PtGe (space group Pnma) | ML-r²SCAN | phonon-limited resistivity at 300 K 22.3 μΩ cm
Mn10In3C6O (space group #15) | ML-GGA-PBEsol | phonon-limited resistivity at 300 K 102 μΩ cm